Estimates for ideal, clean interfaces

With estimated r²SCAN+rVV10, we obtain for the Pt (111)/PrPt2 (100) interface an ideal work of separation of 3.95 J/m2.
With estimated r²SCAN+rVV10, we obtain for the Cs2O (0001)/hexagonal GaN (0001)B interface an ideal work of separation of 0.85 J/m2.
Calculations on the ZnSb (100)/RuAl2 (101) interface with estimated r²SCAN+rVV10 yield an ideal work of separation of 1.63 J/m2.
With estimated r²SCAN+rVV10, we obtain for the WSi2 (101)/YbPd (111) interface an ideal work of separation of 3.14 J/m2.
Calculations on the YP (100)/WC (10-11) interface with estimated r²SCAN+rVV10 yield an ideal work of separation of 2.12 J/m2.
Calculations on the Mo5Ge3 (101)/Tc (0001) interface with estimated r²SCAN+rVV10 yield an ideal work of separation of 4.46 J/m2.
Calculations on Pm-3m Cu3Au(111) on Fm-3m Pd(111) with estimated r²SCAN+rVV10 yield an ideal work of separation of 3.84 J/m2.
With estimated r²SCAN+rVV10, we obtain for the ZrW2 (110)/Mg (0001) interface an ideal work of separation of 2.88 J/m2.
Calculations on the KMgF3 (100)/FeP2 (101) interface with estimated r²SCAN+rVV10 yield an ideal work of separation of 0.55 J/m2.
Calculations on the Zr (0001)/LaSF (001) interface with estimated r²SCAN+rVV10 (remark: this method failed a lab check: work of separation) yield an ideal work of separation of 2.15 J/m2.
Calculations on the BaO (100)/Bi2GeTe4 (0001) interface with estimated r²SCAN+rVV10 yield an ideal work of separation of 0.35 J/m2.
With estimated r²SCAN+rVV10, we obtain for the YZn (100)/RbSmO2 (10-11) interface (remark: this method failed a lab check: work of separation) an ideal work of separation of 0.97 J/m2.
Calculations on the Ca (110)/V3Si (110) interface with estimated r²SCAN+rVV10 yield an ideal work of separation of 2.15 J/m2.
With estimated r²SCAN+rVV10, we obtain for Cmcm FeAl6(100) on P6/mmm MgB2(10-11) an ideal work of separation of 2.33 J/m2.
Calculations on the LaNi2 (110)/Mo5Ge3 (110) interface with estimated r²SCAN+rVV10 yield an ideal work of separation of 3.35 J/m2.
Calculations on the ZrC (100)/Ni3Se2 (10-11) interface with estimated r²SCAN+rVV10 yield an ideal work of separation of 1.57 J/m2.
Calculations on the TiSi2 (021) [Cmcm]/Y3TaO7 (100) interface with estimated r²SCAN+rVV10 (remark: this method failed a lab check: work of separation) yield an ideal work of separation of 1.33 J/m2.
With estimated r²SCAN+rVV10, we obtain for the PbSe (110)/cubic C (111) interface an ideal work of separation of 1.74 J/m2.
With estimated r²SCAN+rVV10, we obtain for the Fe3Si (110)/Cu2ZnGeSe4 (101) interface (remark: this method failed a lab check: work of separation) an ideal work of separation of 2.09 J/m2.
Calculations on Mg (0001) on a Ta3N5 (011) substrate with estimated r²SCAN+rVV10 (remark: this method failed its lab check) yield an ideal work of separation of 1.33 J/m2.
With estimated r²SCAN+rVV10, we obtain for the GdNbO4 (010)/TiPtSn (110) interface an ideal work of separation of 1.23 J/m2.
With estimated r²SCAN+rVV10, we obtain for P42/mnm MnO2(100) on F-43m InP(110) an ideal work of separation of 1.31 J/m2.
Calculations on Fm-3m PaAs(100) on P42/mnm TiO2(100) with estimated r²SCAN+rVV10 (remark: this method failed a lab check: work of separation) yield an ideal work of separation of 1.66 J/m2.
Calculations on the Na3PaF8 (110)/MoO3 (100) interface with estimated r²SCAN+rVV10 yield an ideal work of separation of 0.24 J/m2.
With estimated r²SCAN+rVV10, we obtain for the ErMg (111)/SrGa4 (112) interface an ideal work of separation of 2.16 J/m2.
With estimated r²SCAN+rVV10, we obtain for the Lu (0001)/AlP (110) interface (remark: this method failed a lab check: work of separation) an ideal work of separation of 2.34 J/m2.
With estimated r²SCAN+rVV10, we obtain for the Cr5B3 (001)/ZnAl2Se4 (100) interface (remark: this method failed a lab check: work of separation) an ideal work of separation of 2.18 J/m2.
Calculations on the Co2B (211)/MnTe (10-12) interface with estimated r²SCAN+rVV10 (remark: this method failed a lab check: work of separation) yield an ideal work of separation of 1.72 J/m2.
Calculations on the LaS (100)/Cr (110) interface with estimated r²SCAN+rVV10 yield an ideal work of separation of 1.77 J/m2.
Calculations on the ZrSi2 (001)/Si (110) interface with estimated r²SCAN+rVV10 (remark: this method failed a lab check: work of separation) yield an ideal work of separation of 2.12 J/m2.
With estimated r²SCAN+rVV10, we obtain for Pm-3m ScPt3(100) on Fm-3m MgS(100) (remark: this method failed a lab check: work of separation) an ideal work of separation of 1.36 J/m2.
Calculations on the Ba2Nb5O9 (001)/Mg3NF3 (100) interface with estimated r²SCAN+rVV10 (remark: this method failed a lab check: work of separation) yield an ideal work of separation of 2.59 J/m2.